Within ML-r²SCAN+rVV10, TiZnCs2Te4 in Fddd, #70 is found to have a hole effective mass along c of 5 m0.

V6WTa5 in Immm, #71 was studied in ML-DFT (r2SCAN), where its B/G equals 3.0.

Si15RhSe24 in P1 was studied in ML-r²SCAN+rVV10, where its E_coh equals 4.0 eV per atom.

Sr2InAlSe5 in Cmc21 was studied in ML-r²SCAN+rVV10 shifted to the HSE06 gap, where its birefringence in the long-wavelength limit equals 0.06.

Within ML-DFT (r2SCAN), Al3Pt2 in P-3m1, #164 is found to have a Debye characteristic temperature from the first moment of the phonon spectrum of 406 K.

Within ML-r²SCAN+rVV10, Mo (110) deposited on WO3 (001) (remark: this method failed a lab check) is found to have a wetting angle θ of 117 °.

ZnBa2AsP in Cmc21, #36 was studied in ML-DFT (r2SCAN), where its polaronic hole mass equals 0.4 m0.

Within ML-DFT (r2SCAN), MnFeAg2 in Fm-3m is found to have a magnetisation μ_0M of 1.03 T.

MoCrS3 in R-3, #148 was studied in ML-r²SCAN+U, where its constant-volume specific heat capacity at 298 K equals 0.45 J/(g K).

HgAg2GeTe2S2 in C2, #5 was studied in ML-r²SCAN+rVV10, where its estimated a_V (lowest direct gap) equals -2.4 eV.

TbKSiS4 in P212121, #19 was studied in ML-r²SCAN+rVV10 and r²SCAN, where its magnitude of d_h equals 0.1 pC/N.

Within ML-DFT (r2SCAN), CeHf5P4N4 in Cm is found to have an estimated direct gap E_g^dir of 0.5 eV.